Surrogate-model predictions

{"compound": "GaP", "space_group": "F-43m", "system": "+2 state of the Ta interstitial, zinc-blende", "method": "surrogate HSE06", "migration enthalpy [eV]": 1.83}